Hf3In4O12 in #1, In(Hf) by ML-r²SCAN with HSE06 band edges (remark: further charges may be stable) -> (-/0) CTL above the VBM 1.0 eV